Surrogate-model predictions

Calculations on the Li_Zr substitutional defect and Cl at a site normally held by O on neighbouring sites in monoclinic ZrO2 with ML-HSE06 (remark: shallow levels aren't counted) yield a thermodynamic charge transition level (+2/0) from the valence band of 0.86 eV.
With ML-estimated HSE06, we obtain for In on the Si sublattice directly beside a single Zn atom replacing Si in Si-I (remark: shallow levels aren't counted) a transition level for +1/0 relative to the VBM of 0.01 eV.
With surrogate HSE06, we obtain for the nearest-neighbour pair of As at a site normally held by P and the P_In substitutional defect in zinc-blende InP (remark: shallow levels aren't counted) a +2/+1 level relative to the VBM of 0.81 eV.
With estimated HSE06, we obtain for W on Hf's site next to interstitial H in polar orthorhombic HfO2 (remark: shallow levels aren't counted) a (+1/0) level measured from the valence band maximum of 3.82 eV.
With estimated HSE06, we obtain for the Ag_Zn substitutional defect and the N-on-S substitution side by side in zinc-blende ZnS [F-43m] (remark: shallow levels aren't counted) a ε(-1/-2) referenced to the valence band edge of 1.39 eV.
Calculations on one H atom in an interstitial position in the first coordination shell of the P-on-O substitution in rutile TiO2 [P42/mnm] with ML-estimated HSE06 (remark: shallow levels aren't counted) yield a position of the +8/+6 level above the VBM of 1.28 eV.
With ML-HSE06, we obtain for an extra, interstitial beryllium atom beside selenium in place of one oxygen atom in hexagonal La2O3 [P-3m1] (remark: shallow levels aren't counted) a thermodynamic +6/+4 level above the valence band of 0.66 eV.
Calculations on the nearest-neighbour pair of N at a site normally held by Si and the Na_Si substitutional defect in SiGe, ordered as zinc blende (the real alloy is random) with ML-predicted HSE06 (remark: shallow levels aren't counted) yield a location of ε(-1/-2) above the valence band edge of 0.7 eV.
With surrogate HSE06, we obtain for the Sn_Ga-Mn_i pair in wurtzite GaN (remark: shallow levels aren't counted) a transition level above valence band (+3/+2) of 1 eV.
With surrogate HSE06, we obtain for one Cu atom in place of a host Y atom and Ca occupying one Y site on neighbouring sites in bixbyite Y2O3 (remark: shallow levels aren't counted) a thermodynamic charge transition level (0/-1) from the valence band of 1.09 eV.
With ML-predicted HSE06, we obtain for a nearest-neighbor pair of Si at an Al site and Li in place of one La atom in rhombohedral LaAlO3 [R-3c] (remark: shallow levels aren't counted) a transition level for +2/+1 relative to the VBM of 0.21 eV.
With surrogate HSE06, we obtain for the Cl_C-Sb_Si complex in 3C-SiC (remark: shallow levels aren't counted) a position of the +3/+2 level above the VBM of 0.67 eV.
With estimated HSE06, we obtain for an O_i interstitial beside a Zr atom occupying a Cd site in zinc-blende CdTe [F-43m] (remark: shallow levels aren't counted) a +2/0 ionization level above the VBM of 1.42 eV.
Calculations on the 1NN complex of the P_Ga substitutional defect with the Al-on-Ga substitution in zinc-blende GaAs [F-43m] with ML-estimated HSE06 (remark: shallow levels aren't counted) yield a +2/+1 ionization level above the VBM of 0.81 eV.
Calculations on substitutional Al on the Si sublattice next to C replacing a Si atom in hafnon, HfSiO4 with ML-predicted HSE06 (remark: shallow levels aren't counted) yield a +1/0 ionization level above the VBM of 0.63 eV.
Calculations on a complex of a hydrogen atom at an interstitial site and an extra, interstitial manganese atom in InGaZnO4 [P2/m] (an ordered alloy) with surrogate HSE06 (remark: shallow levels aren't counted) yield a transition level above valence band (+3/+2) of 1.72 eV.
Calculations on the C_O-Mg_Ce pair in cubic CeO2 with estimated HSE06 (remark: shallow levels aren't counted) yield a ε(-2/-3) referenced to the valence band edge of 3.14 eV.
With estimated HSE06, we obtain for the C_N-Sn_Al pair in wurtzite AlN [P63mc] (remark: shallow levels aren't counted) a +1/0 thermodynamic level (from VBM) of 0.91 eV.
Calculations on substitutional Ti on the Mo site directly beside Sr on the Mo sublattice in bulk 2H-MoS2 with estimated HSE06 (remark: shallow levels aren't counted) yield a transition level above valence band (-1/-2) of 0.78 eV.
Calculations on a complex of a vacancy left by a missing B atom and a single As atom replacing B at nearest-neighbour separation in zinc-blende BAs with estimated HSE06 (remark: shallow levels aren't counted) yield a thermodynamic 0/-1 level above the valence band of 0.85 eV.
Calculations on a Ca_Hf substitution paired with substitutional Y on the Hf sublattice in Hf0.5Zr0.5O2 in hafnia's polar orthorhombic form, with Hf and Zr in alternate (001) planes with surrogate HSE06 (remark: shallow levels aren't counted) yield a -1/-3 level relative to the VBM of 1.42 eV.
With ML-predicted HSE06, we obtain for Cd on the Al sublattice directly beside Ga on the Al sublattice in θ-Al2O3 (remark: shallow levels aren't counted) a E(+1/0) − E_VBM of 0.41 eV.
With ML-estimated HSE06, we obtain for the Y_Ca-Co_i pair in α-CaF2 (remark: shallow levels aren't counted) a transition level for +2/+1 relative to the VBM of 6.43 eV.
Calculations on a complex of Ta in place of one Zn atom and an extra, interstitial Cl atom in sphalerite ZnTe with ML-HSE06 (remark: shallow levels aren't counted) yield a position of the +2/0 level above the VBM of 0.18 eV.